# Predictions of a model fitted to DFT for real and hypothetical materials

## CoIn3 on AlN(10-10)
ML-r²SCAN with HSE06 band edges results
remark: this method failed a lab check
Ec − EF at the interface: 2.74 eV

## TiRh₃/AlSb(001) metal-semiconductor junction
ML-r²SCAN with HSE06 band edges results
remark: this method failed a lab check
Ec − EF at the interface: 1.08 eV

## ScPt₃/β-Ga₂O₃(100) metal-semiconductor junction
ML-r²SCAN with HSE06 band edges results
remark: this method failed a lab check
Ec − EF at the interface: 0.42 eV

## Ru2Si on AlN(000-1)
ML-r²SCAN with HSE06 band edges results
remark: this method failed a lab check
Ec − EF at the interface: 2.51 eV

## LaOs₂/SiGe(110) metal-semiconductor junction
ML-r²SCAN with HSE06 band edges results
remark: this method failed a lab check
Ec − EF at the interface: 0.65 eV

## NbNi3 on GaSb(001)
ML-r²SCAN with HSE06 band edges results
remark: this method failed a lab check
Ec − EF at the interface: 0.41 eV

## CaSn3 on c-BN(110)
ML-r²SCAN with HSE06 band edges results
remark: this method failed a lab check
Ec − EF at the interface: 2.02 eV

## ReB₂/AlN(000-1) metal-semiconductor junction
ML-r²SCAN with HSE06 band edges results
remark: this method failed a lab check
Ec − EF at the interface: 2.29 eV

## VGe₂/3C-SiC(001) metal-semiconductor junction
ML-r²SCAN with HSE06 band edges results
remark: this method failed a lab check
Ec − EF at the interface: 0.43 eV

## NbCrN/AlN(0001) metal-semiconductor junction
ML-r²SCAN with HSE06 band edges results
remark: this method failed a lab check
Ec − EF at the interface: 2.95 eV

## Mg on GaN(10-10)
ML-r²SCAN with HSE06 band edges results
remark: this method failed a lab check
Ec − EF at the interface: 1.21 eV

## CoGa₃/β-Ga₂O₃(001) metal-semiconductor junction
ML-r²SCAN with HSE06 band edges results
remark: this method failed a lab check
Ec − EF at the interface: 0.84 eV

## IrSn/AlGaN₂(10-10) metal-semiconductor junction
ML-r²SCAN with HSE06 band edges results
remark: this method failed a lab check
Ec − EF at the interface: 2.21 eV

## Au₃In/GaN(0001) metal-semiconductor junction
ML-r²SCAN with HSE06 band edges results
remark: this method failed a lab check
Ec − EF at the interface: 0.91 eV

## Y₂In/GaN(0001) metal-semiconductor junction
ML-r²SCAN with HSE06 band edges results
remark: this method failed a lab check
Ec − EF at the interface: 0.88 eV

## PtIn₂/ZnO(10-10) metal-semiconductor junction
ML-r²SCAN with HSE06 band edges results
remark: this method failed a lab check
Ec − EF at the interface: 0.08 eV

## V₃B₂/Si(111) metal-semiconductor junction, with interfacial Au
ML-r²SCAN with HSE06 band edges results
remark: this method failed a lab check
Ec − EF at the interface: 0.55 eV

## WC/SiGe(110) metal-semiconductor junction
ML-r²SCAN with HSE06 band edges results
remark: this method failed a lab check
Ec − EF at the interface: 0.60 eV

## YSb on AlGaN2(000-1)
ML-r²SCAN with HSE06 band edges results
remark: this method failed a lab check
Ec − EF at the interface: 1.79 eV

## AuPb₂/Ga₂AsSb(110) metal-semiconductor junction
ML-r²SCAN with HSE06 band edges results
remark: this method failed a lab check
Ec − EF at the interface: 0.28 eV

## YIr₂/N-terminated diamond(111) metal-semiconductor junction
ML-r²SCAN with HSE06 band edges results
remark: this method failed a lab check
Ec − EF at the interface: 1.82 eV

## Zr₂Si/H-terminated diamond(110) metal-semiconductor junction
ML-r²SCAN with HSE06 band edges results
remark: this method failed a lab check
Ec − EF at the interface: 4.63 eV

## Zr₂Ag/AlN(0001) metal-semiconductor junction
ML-r²SCAN with HSE06 band edges results
remark: this method failed a lab check
Ec − EF at the interface: 2.80 eV

## Hf₅Sn₃/Si(001) metal-semiconductor junction
ML-r²SCAN with HSE06 band edges results
remark: this method failed a lab check
Ec − EF at the interface: 0.33 eV